# Machine-learning estimates for materials that may not exist (not first-principles results)

We ran ML-r²SCAN+U and HSE06 on Ba2VOF6 in Cc and found that its static relative permittivity is 11.1.

We ran ML-r²SCAN on C2H6N3O4PS in Cc and found that its static relative permittivity is 4.75.

We ran ML-r²SCAN and r²SCAN+rVV10 on Rb3Na3AcLaY4Se12 in P4/nmm and found that its static relative permittivity is 12.2.

When ZnAg2GeSe2S2 in C2 is calculated with ML-r²SCAN, the static relative permittivity is 10.6.

When SrZrSiO5 in C2/c is calculated with ML-HSE06, the static relative permittivity is 22.6.

When YScGe2O7 in C2 is calculated with ML-r²SCAN, the static relative permittivity is 11.5.

When Rb2UGa2TePd3Se7 in Fmmm is calculated with ML-r²SCAN+U and PBEsol+U, the static relative permittivity is 14.2.

When mullite-type Bi2Fe2Ga2O9 is calculated with ML-r²SCAN+U and PBEsol+U, the static relative permittivity is 16.8.